# Values estimated by a neural network

ML-r2SCAN+rVV10 predicts that monolayer MoSSe (S side down) on Sn(100) has an unrelaxed work of adhesion of 0.44 J/m². ML-r2SCAN+rVV10 predicts that the ZrC(100)–1L TiS3 interface has an unrelaxed work of adhesion of 0.69 J/m². ML-r2SCAN+rVV10 predicts that the Td-WTe2–1L GaSe interface has an unrelaxed work of adhesion of 0.23 J/m². ML-r2SCAN+rVV10 predicts that the Mo(111)–1L SnS interface has an unrelaxed work of adhesion of 3.86 J/m². ML-r2SCAN+rVV10 gives the Sb(0001)–1L PdS2 interface an unrelaxed work of adhesion of 0.30 J/m². ML-r2SCAN+rVV10 predicts that the IrO2(110)–1L TiS3 interface has an unrelaxed work of adhesion of 1.40 J/m². ML-r2SCAN+rVV10 predicts that the CoSi2(110)–1L SnO interface has an unrelaxed work of adhesion of 1.43 J/m². ML-r2SCAN+rVV10 gives the Re(0001)–1L SnS2 interface an unrelaxed work of adhesion of 6.51 J/m². ML-r2SCAN+rVV10 predicts that the 1T-TaSe2–1L PbI2 interface has an unrelaxed work of adhesion of 0.21 J/m². ML-r2SCAN+rVV10 gives the TaSe2–1L ZrSe2 interface an unrelaxed work of adhesion of 0.26 J/m². ML-r2SCAN+rVV10 predicts that the ZrC(100)–1L Bi2Se3 interface has an unrelaxed work of adhesion of 0.57 J/m². ML-r2SCAN+rVV10 predicts that the Td-WTe2–1L GeSe interface has an unrelaxed work of adhesion of 0.33 J/m². ML-r2SCAN+rVV10 gives the Sb(0001)–1L h-BN interface an unrelaxed work of adhesion of 0.23 J/m². ML-r2SCAN+rVV10 predicts that the Zn(10-10)–1L Sb2Te3 interface has an unrelaxed work of adhesion of 0.45 J/m². ML-r2SCAN+rVV10 predicts that the TaS2–1L PtTe2 interface has an unrelaxed work of adhesion of 0.36 J/m². ML-r2SCAN+rVV10 predicts that the Mo(110)–1L InSe interface has an unrelaxed work of adhesion of 4.13 J/m². ML-r2SCAN+rVV10 predicts that monolayer Bi2Se3 on TiTe2 has an unrelaxed work of adhesion of 0.25 J/m². ML-r2SCAN+rVV10 predicts that monolayer BiOCl on Al(100) has an unrelaxed work of adhesion of 0.23 J/m². ML-r2SCAN+rVV10 predicts that monolayer ZrSe2 on Ta(111) has an unrelaxed work of adhesion of 2.25 J/m². ML-r2SCAN+rVV10 predicts that the Zn(10-10)–1L GaS interface has an unrelaxed work of adhesion of 0.31 J/m². ML-r2SCAN+rVV10 predicts that monolayer Bi2Te3 on Ag(100) has an unrelaxed work of adhesion of 0.82 J/m². ML-r2SCAN+rVV10 predicts that the Hf(0001)–1L PbI2 interface has an unrelaxed work of adhesion of 2.65 J/m². ML-r2SCAN+rVV10 predicts that the NiTe2–1L MoTe2 interface has an unrelaxed work of adhesion of 0.31 J/m². ML-r2SCAN+rVV10 gives the 1T-TaS2–1L PtS2 interface an unrelaxed work of adhesion of 0.28 J/m². ML-r2SCAN+rVV10 predicts that the Nb(110)–1L PtTe2 interface has an unrelaxed work of adhesion of 2.02 J/m². ML-r2SCAN+rVV10 gives the CoSi2(110)–1L BiOBr interface an unrelaxed work of adhesion of 0.29 J/m². ML-r2SCAN+rVV10 gives monolayer Sb2Te3 on Mo(100) an unrelaxed work of adhesion of 4.07 J/m². ML-r2SCAN+rVV10 predicts that monolayer MoS2 on RuO2(110) has an unrelaxed work of adhesion of 0.41 J/m². ML-r2SCAN+rVV10 predicts that monolayer Bi2Se3 on Bi(01-12) has an unrelaxed work of adhesion of 0.35 J/m². ML-r2SCAN+rVV10 predicts that monolayer MoSe2 on RuO2(110) has an unrelaxed work of adhesion of 0.42 J/m². ML-r2SCAN+rVV10 predicts that the Au(110)–1L BiOCl interface has an unrelaxed work of adhesion of 0.44 J/m². ML-r2SCAN+rVV10 predicts that the TiN(100)–1L GaSe interface has an unrelaxed work of adhesion of 0.59 J/m².